formula & symmetry & functional & estimated band gap [eV] \\
\hline
C10H4Br2N4S4 & P2_1/c & ML-HSE & 1.8 \\
CsKLi2O2 & Pcca & ML-HSE & 4.0 \\
CaMgNi2O4 & I-42m & ML-HSE & 3.6 \\
La2ZnTe3O10 & I-4m2 & ML-G0W0 with spin-orbit coupling & 4.8 \\
HgZrO3 & R-3 & ML-HSE06+D3 & 3.1 \\
Ti3ZnCoPdPtAu & I4/mmm & ML-HSE & 0.0 \\
Li2Tc4O9 & P1 & ML-HSE & 2.3 \\
ZrBeZn2PbO6 & Cm & ML-HSE & 3.9 \\
Sr3GeP4 & Pnma & ML-HSE & 1.4 \\
Ca3SnSe5 & Pnma & ML-HSE & 1.8 \\
Y6ZnSi2Te3SeS3 & P2/m & ML-HSE & 0.0 \\
YInTeO6 & P312 & ML-HSE & 4.6 \\